Estimates from a network trained on simulations (not first-principles results).

1. Li2CaZn4Al2N6 (001) surface [P-1]: ML-DFT-r2SCAN surface energy 1.20 J/m2
2. LiAuO2 (10-14) surface [R-3m]: ML-DFT-r2SCAN surface energy 0.52 J/m2
3. CaSc2S4 (110) surface [Cmcm]: ML-DFT-r2SCAN surface energy 0.71 J/m2
4. Sr2Rh2Ni15 [R-3m], (0001) surface: ML-DFT-r2SCAN surface energy 1.50 J/m2
5. Nd3Sc3Fe8Te2 (11-20) surface [P3m1]: ML-DFT-r2SCAN surface energy 1.19 J/m2
6. ordered Ge0.9375Si0.0625H4 (001) surface [P1]: ML-r²SCAN+rVV10 surface energy 0.06 J/m2
7. Tb15InO16S8 (110) surface [Cm]: ML-DFT-r2SCAN surface energy 1.02 J/m2
8. SbSiTe3 (14-50) surface [R-3]: ML-DFT-r2SCAN surface energy 0.18 J/m2
9. Cr2SeSF2 (10-1) surface [P2_1/m]: ML-r²SCAN+rVV10 surface energy 0.58 J/m2
10. Sr2PtAu (111) surface [I4_122]: ML-DFT-r2SCAN surface energy 0.63 J/m2
11. Ga3TlP4 (001) surface [I-42m]: ML-r²SCAN+rVV10 surface energy 1.06 J/m2
12. CsLaNdSbO6 [Pm], (001) surface: ML-DFT-r2SCAN surface energy 0.54 J/m2